These calculated values have been blurred a little, so none is exact.

Note on Cl on O's site next to Y on Al's site in α-Al2O3 (R-3c): lowest energy found at a separation of 4.16 Å relative to the nearest-neighbor pair (charge state +1) with approximate DFT (r2SCAN) is 0.40 eV.
In approximate DFT (r2SCAN), the lowest energy found at a separation of 4.61 Å relative to the nearest-neighbor pair (charge state 0) associated with the fluorine-nitrogen pair (F_O–N_O) in monoclinic HfO₂ (P2₁/c) is 0.0 eV.
Entry for F on O's site next to Y on Hf's site in HfO2 (Pca21): approximate DFT (r2SCAN) lowest energy found at a separation of 4.8 Å relative to the nearest-neighbor pair (charge state 0) = 0.14 eV.
System: the fluorine-nitrogen pair (F_S–N_S) in 2H-MoS₂; functional: approximate DFT (r2SCAN); lowest energy found at a separation of 4.77 Å relative to the nearest-neighbor pair (charge state 0): 0.87 eV.
For the gallium-vacancy pair (Ga_Zn–V_In) in InGaZnO₄ (P2/m, an ordered alloy) (remark: Ga_Zn–v_In can rearrange into a lower defect), the lowest energy found at a separation of 4.85 Å relative to the nearest-neighbor pair (charge state -2) at the approximate DFT (r2SCAN) level of theory is 0.27 eV.
The approximate DFT (r2SCAN) number for the lowest energy found at a separation of 4.94 Å relative to the nearest-neighbor pair (charge state 0) of Al on Hf's site next to F on O's site in HfO2 (Pca21) is about 0.4 eV.
Applied to the arsenic-germanium pair (As_N–Ge_Ga) in GaN, approximate DFT (r2SCAN) gives the lowest energy found at a separation of 3.73 Å relative to the nearest-neighbor pair (charge state +1) as about -0.04 eV.
With exchange and correlation described by approximate DFT (r2SCAN), the lowest energy found at a separation of 3.73 Å relative to the nearest-neighbor pair (charge state +2) for the fluorine-scandium pair (F_N–Sc_Ga) in GaN is 0.28 eV.
Modelling the gallium-tin pair (Ga_Si–Sn_Si) in Si with approximate DFT (r2SCAN), one finds that the lowest energy found at a separation of 5.45 Å relative to the nearest-neighbor pair (charge state -1) is -0.27 eV.
Based on approximate DFT (r2SCAN), the lowest energy found at a separation of 4.5 Å relative to the nearest-neighbor pair (charge state -1) for the magnesium-scandium pair (Mg_Ga–Sc_Ga) in GaN is estimated at about -0.1 eV.
For a system consisting of N on O's site next to Y on Zr's site in HfZrO4 (Pc, an ordered alloy), the approximate DFT (r2SCAN) lowest energy found at a separation of 4.23 Å relative to the nearest-neighbor pair (charge state -2) is -0.33 eV.
